# Estimates from a network trained on simulations for real and hypothetical materials

ML-DFT (r2SCAN) run on Li3Cd2In3 [Immm] finished: universal anisotropic index = 2.24
ML-DFT (r2SCAN) run on GeHfMg₄Ti₂ [P4₂/mcm] finished: universal anisotropic index = 1.49
ML-DFT (r2SCAN) run on O₄SeSn [P2₁/c] finished: universal anisotropic index = 1.41
ML-DFT (r2SCAN) run on AuCoCuSn₅ [Pca2₁] finished: universal anisotropic index = 0.35
ML-DFT (r2SCAN) run on Mg₂RuY₂ [C2/m] finished: universal anisotropic index = 1.77
ML-DFT (r2SCAN) run on B₄Hf₃Mo [Pm] finished: universal anisotropic index = 0.171
ML-DFT (r2SCAN) run on IrPd₅Se [P4/mmm] finished: universal anisotropic index = 0.69
ML-DFT (r2SCAN) run on sodium bismuth double tungstate [I4mm] finished: universal anisotropic index = 1.42
ML-r2SCAN+U run on O₃TiV [Pnma] finished: universal anisotropic index = 0.194
ML-DFT (r2SCAN) run on Ag₅Au₅B₈Ru₂ [C2/m] finished: universal anisotropic index = 1.91
ML-DFT (r2SCAN) run on AuCa₈In₂ [C2/m] finished: universal anisotropic index = 0.80
ML-DFT (r2SCAN) run on La₅PtZn₄ [P4/mmm] finished: universal anisotropic index = 0.31
ML-DFT (r2SCAN) run on O₆Pb₂PtPu [C2/m] finished: universal anisotropic index = 4.0
ML-r2SCAN+rVV10 run on SSe₅Sr₆ [C2/m] finished: universal anisotropic index = 0.71
ML-DFT (r2SCAN) run on Ca₂Cu₂Zn₃ [C2/m] finished: universal anisotropic index = 1.16
ML-r2SCAN+U run on BiCr2IrO8 [Fmm2] finished: universal anisotropic index = 2.03
ML-DFT (r2SCAN) run on Au₂Cr₂Ga₄Pd₂Sc [P4/mmm] finished: universal anisotropic index = 0.51
ML-DFT (r2SCAN) run on Cu₃Sc₂Si₂ [Pbam] finished: universal anisotropic index = 0.220
ML-r2SCAN+rVV10 run on Ge₃Se₁₁Te₃Zn₅ [Cm] finished: universal anisotropic index = 0.83
ML-r2SCAN+rVV10 run on gallium sesquitelluride [P2₁/c] finished: universal anisotropic index = 1.36
ML-DFT (r2SCAN) run on Al₅BaCuPt [Imm2] finished: universal anisotropic index = 0.127
ML-DFT (r2SCAN) run on Pt₁₆S₁₇Sn₁₅ [R3] finished: universal anisotropic index = 0.111
ML-DFT (r2SCAN) run on dysprosium orthoarsenate [I4₁/a] finished: universal anisotropic index = 0.31
ML-DFT (r2SCAN) run on AuFe2O6 [P-31m] finished: universal anisotropic index = 1.06
ML-DFT (r2SCAN) run on Ca₂GaO₆Ta [C2/m] finished: universal anisotropic index = 0.196
ML-r2SCAN+rVV10 run on Sb₃Se₆Sm [P2₁/m] finished: universal anisotropic index = 2.01
ML-r2SCAN+U run on Na₂NbO₂₁V₈ [P1̄] finished: universal anisotropic index = 1.32
ML-r2SCAN+rVV10 run on C₄H₈NLiO₂ [Cmm2] finished: universal anisotropic index = 1.94
ML-DFT (r2SCAN) run on Cu₂NiPtScSr₆ [P3m1] finished: universal anisotropic index = 0.91
ML-DFT (r2SCAN) run on Al₁₁Ta₄Ti₉ [Cmmm] finished: universal anisotropic index = 1.66
ML-DFT (r2SCAN) run on Y2NiS [P-31m] finished: universal anisotropic index = 0.56
ML-DFT (r2SCAN) run on Er₅Si₄ [P2₁2₁2₁] finished: universal anisotropic index = 0.264